compound	symmetry	system	functional	remark	result
triclinic BaZr(IO₃)₆	P1̄	-	ML-HSE06, on the structure from r2SCANh	-	optical dielectric constant ε∞ calculated with HSE06 3.7
tetragonal Re₄Pd₂PtW₂O₂₄	P4̄2₁c	-	ML-r2SCAN	-	enthalpy of formation -1.6 eV atom⁻¹
monoclinic BaSO₄	P2₁/c	interstitial H (Hᵢ)	ML-HSE06	further charges may be stable	ε(+1/0) − Ev 4.4 eV
orthorhombic MgCu₂In₂(1 1 1) surface	Pmmn	-	ML-PBEsol	-	surface energy per unit area 1.0 J/m²
monoclinic Ti₂Pd₇Ru₇O₃F₃₆	C2/c	-	ML-r2SCAN+U	-	effective mass of holes 13 m₀
NbCoC	P-62m	-	ML-r2SCAN	-	plasma frequency ωp 1.9 eV
MgAl2Te4	I-42m	-	ML-r2SCAN+rVV10 and PBEsol+U	-	static relative permittivity 9
monolayer ZrSe2 on TaSe2	-	-	ML-r2SCAN+rVV10 with HSE06 band edges	this method failed a lab check	ΦBn 0.6 eV
tetragonal HfTi₃Nb₄	P4̄m2	-	ML-r2SCAN	-	plasma frequency ωp 4.4 eV
interface between Cu₃Au(111) and MoN(0001)	-	-	ML-r2SCAN+rVV10	this method failed a lab check	separation work 2.4 J/m²
ZrIr₃/AlGaN₂(101̄0) interface	-	-	ML-r2SCAN with HSE06 band edges	this method failed a lab check	ΦBn 2.1 eV
tetragonal La₃Ag₂Ru	P4/mmm	-	ML-r2SCAN	-	rigidity modulus 18 GPa